Estimates from a network trained on simulations for possibly hypothetical materials:

| crystal | space group | theory | remark | result |
|---|---|---|---|---|
| amorphous Ga0.05Ge0.29Si0.11Se0.23S0.32 | - | ML-r²SCAN+D3 | a learned potential made the glass | estimated electronic band gap ignoring tail states 1.8 eV |
| amorphous In0.93Si0.07O1.53 | - | ML-r²SCAN+rVV10 | a learned potential made the glass | mass density 6.6 g/cm3 |
| cubic SrF2(110) on a tetragonal La2O2Te(103) substrate | - | ML-r²SCAN+rVV10 | this method failed a lab check | work per unit area to separate the interface into two free surfaces 0.7 J/m^2 |
| intermetallic TaAlFePt3 | No. 107 | ML-r²SCAN | - | formation energy -0.7 eV atom⁻¹ |
| Y3Mg4Tl3P2Se8 | No. 10 | ML-r²SCAN+rVV10 | - | rigidity modulus 25 GPa |
| strontium technetium hydride SrTcH9 | No. 194 | ML-r²SCAN | - | isotropic average of the lattice thermal conductivity tensor at 300 K without isotopic disorder (phonon Boltzmann equation, r2SCAN meta-GGA) 2.6 W m⁻¹ K⁻¹ |
| Ca2PbSn(SO4)6 | R3 | ML-HSE06 | - | estimated band gap 3.2 eV |
| interface of Hg0.25Mg0.75S0.75Se0.25 with Al0.125Ga0.875As grown on InP(001) | - | ML-HSE06+SOC | this method failed a lab check | band offset CBM(Al0.125Ga0.875As) − CBM(Hg0.25Mg0.75S0.75Se0.25) 0.0 eV |